README: all listed values are machine-learned estimates of what the stated method would give and should not be cited as calculations or measurements. Some random noise has been added.

Next is Os(0001) on B-type pentoxide-type Nb2O5(111) with a sheet density of 2.0e14 S atoms per cm² between them (remark: this method failed a lab check: a work of adhesion's change between two substrates), where ML-predicted r2SCAN+rVV10 puts the relaxed separation work (lower of the values for leaving the impurity on the film or on the substrate) at about 0.4 J/m².
ML-predicted r2SCAN+rVV10 puts the work of separation (relaxed, with the impurity staying on whichever surface gives the lower energy) for Cd(0001) on litharge-type SnO(001) with F impurities at 7.0e14 cm⁻² where the two meet (remark: this method failed a lab check: a work of adhesion's change between two substrates) at 0.72 J/m².
With ML-predicted r2SCAN+rVV10, the relaxed adhesion energy (work per area to split the interface, minimized over which surface keeps the impurity) for Cu(001) on VN(110) (rock salt structure) with 1.1e15 S atoms per square centimetre where the two meet (remark: this method has passed no lab check, and failed one on pairs that react) is about 2.06 J/m².
Going by ML-predicted r2SCAN+rVV10, the work of separation (relaxed, with the impurity staying on whichever surface gives the lower energy) for a film of Nb(110) on Pb-ended PbTiO3(100) (tetragonal perovskite structure) with O at an areal density of 9.2 nm^-2 at the interface (remark: this method failed a lab check: a work of adhesion's change between two substrates) should be 0.8 J/m2.
The film-substrate work of separation (including relaxation, with the impurity remaining on the surface where it is more stable) that ML-predicted r2SCAN+rVV10 assigns to NiAl(110)/B-ended aluminium diboride-type ZrB2(0001) with Cl at a coverage of 0.75 ML between film and substrate (remark: this method has passed no lab check, and failed one on pairs that react) is about 1.7 J/m².
Result for a film of Al3Sc(111) on WSi2(001) (molybdenum disilicide structure) with a sheet density of 1.3e15 N atoms per cm² at the interface (remark: not checked against measurements), ML-predicted r2SCAN level, relaxed film-substrate work of separation: about 1.3 J/m2.
The work of separation (relaxed, with the impurity staying on whichever surface gives the lower energy) that ML-predicted r2SCAN assigns to Bi2O3(-101) (bismite structure) coated with Ni(111), with C impurities at 8.3e14 cm⁻² at the boundary (remark: not checked against measurements) is 0.74 J/m2.
Question: For Ni(111)/wurtzite-type AlN(10-10) with 0.58 ML of P between film and substrate (remark: this method failed its lab check), what is the relaxed work of separation in ML-predicted r2SCAN+rVV10? Answer: about 1.2 J/m2.
Note on the CoAl(110)-on-WSi-ended W5Si3-type W5Si3(110) interface carrying H impurities at 2.2e14 cm⁻² (remark: this method has passed no lab check, and failed one on pairs that react): separation energy per unit area (after relaxation, impurity kept on the side that minimizes the energy) with ML-predicted r2SCAN+rVV10 is about 4.0 J/m2.
Property: relaxed interfacial work of separation; system: a layer of W(110) on a substrate of MoN(10-11) (δ-MoN structure) with Ti at a dose of 3.5e14 cm^-2 sandwiched between them (remark: this method has passed no lab check, and failed one on pairs that react); ML-predicted r2SCAN+rVV10 value: about 4.62 J/m2.
Turning to Ag(111) bonded to C49-type TiSi2(001) with a sheet density of 8.4e14 Mg atoms per cm² in between (remark: this method has passed no lab check, and failed one on pairs that react), the ML-predicted r2SCAN+rVV10 work of separation after relaxation amounts to 1.91 J/m².
The ML-predicted r2SCAN prediction for the relaxed work of separation (cost per unit area of detaching the film, with the impurity on the more favourable face) of the In(101)/Al2O3(100) (β-gallia structure) interface with 7.7e14 atoms/cm² of O (remark: not checked against measurements) is about 0.2 J/m².
At the ML-predicted r2SCAN level, the relaxed film-substrate work of separation for BaO-ended cubic perovskite-type BaTiO3(001) coated with Fe(110), with 9.5e14 Cl atoms per square centimetre at the boundary (remark: not checked against measurements) is about 0.04 J/m2.
For Mo(110)/orthorhombic perovskite-type LaScO3(001) with 3/4 ML of P between film and substrate (remark: not checked against measurements), ML-predicted r2SCAN gives the relaxed film-substrate work of separation as about 0.6 J/m².
Checked the ML-predicted r2SCAN+rVV10 relaxed separation energy per unit area for a layer of Sn(100) on a substrate of V-ended SrVO3(001) (cubic perovskite structure) with a sheet density of 2.7e14 N atoms per cm² sandwiched between them (remark: this method has passed no lab check, and failed one on pairs that react) and got 1.1 J/m².
What does ML-predicted r2SCAN give for the work of separation (relaxed separated slabs minus the joined interface, per unit area, with the impurity on its preferred side) of the Bi(0001)-on-Mo-ended cubic perovskite-type SrMoO3(001) interface carrying 2.50 ML of O (remark: not checked against measurements)? 0.8 J/m2.
Result for a layer of Rh(111) on a substrate of rock salt-type LiF(001) with B at 2/3 monolayer coverage sandwiched between them (remark: not checked against measurements), ML-predicted r2SCAN level, impurity-modified work of separation: 0.0 J/m².
Within ML-predicted r2SCAN, the impurity-modified work of separation for the Sn(100)/fluorite-type CoSi2(111) junction incorporating 13.9 atoms of Al per square nanometre (remark: not checked against measurements) comes to about 0.7 J/m2.
